Within ML-r²SCAN, amorphous Pb52Bi42La6 oxide (remark: a learned potential made the glass) is found to have a low-frequency dielectric constant of 21.
amorphous Hf64Al36 oxynitride with 30% N was studied in ML-r2SCAN+rVV10 (remark: a learned potential made the glass), where its Young's modulus equals 165 GPa.
Within an ML model of the study of adsorption in HSE06 (starting from r2SCAN's structures), a (101)-oriented surface of Pt₂CuZn in I4/mmm, #139 is found to have a HSE06 adsorption energy of S of -1.3 eV.
ScSbSe₃ in C2, #5 was studied in ML-r2SCAN+rVV10, where its average linear thermal expansivity at T = 300 K equals 12 10⁻⁶/K.